formula; symmetry; case; method; remark; result
Cu(100)–SnS2 monolayer interface; -; -; ML-r²SCAN+rVV10 with HSE06 band edges; this method failed a lab check; n-type Schottky barrier height 0.47 eV
GeVO(CrO4); Pna2_1; (310)-oriented surface; ML-DFT (r2SCAN); -; valence band maximum below the vacuum level 5.07 eV